# Neural-network predictions (not simulated directly)

| Formula | Space group | System | Theory | Remark | Result |
|---|---|---|---|---|---|
| Ho2Cu2Sn | Cmmm | - | ML-DFT-r2SCAN | - | Drude plasma energy ħΩ_p 4.45 eV |
| K3Na2Li5Ce10O25 | Cm | (22-1) face | ML-DFT-r2SCAN | - | ionisation energy 4.81 eV |
| a-SrO-SiO2 (molar ratio 71:29) | - | - | ML-r2SCAN+rVV10 | a learned potential made the glass | formation energy E_f -3.21 eV atom⁻¹ |
| Ti2Rh2In | Immm | - | ML-DFT-r2SCAN | - | predicted bandgap 0.00 eV |
| Ti3SnC4 | Pm-3m | - | ML-DFT-r2SCAN | - | Drude plasma energy ħΩ_p 3.61 eV |
| two-layer bismuth | - | - | ML-r2SCAN+rVV10 | this method failed a lab check | work of separation W_sep 0.374 J/m2 |
| a-SiO2-ZrO2 (molar ratio 85:15) | - | - | ML-r2SCAN+rVV10 | a learned potential made the glass | ρ 2.59 g/cc |
| Eu2H3Cl | P212121 | - | ML-r2SCAN and r2SCAN+rVV10 | - | ε_∞ 5.32 |
| Cu4InTe4 | P-3m1 | (10-11) face | ML-DFT-r2SCAN | - | work function φ 4.91 eV |
| a-SiO2-Y2O3 (molar ratio 82.4:17.6) | - | - | ML-DFT-r2SCAN | a learned potential made the glass | energy of formation -3.17 eV atom⁻¹ |
| HfMo2/4H-SiC (0001) contact | - | - | ML-r2SCAN with HSE06 band edges | this method failed a lab check | electron Schottky barrier 1.06 eV |
| In0.375Al0.625As0.1875P0.8125/Ge grown on Ge(110) | - | - | ML-HSE06+SOC | this method failed a lab check | VBM of In0.375Al0.625As0.1875P0.8125 relative to Ge -1.29 eV |